Output of a DFT surrogate for real and hypothetical materials.

We ran ML-r2SCAN on SrRh6Sn3Si (space group P-6m2) and found that its sunlight absorbed by an opaque piece is 43.7 %.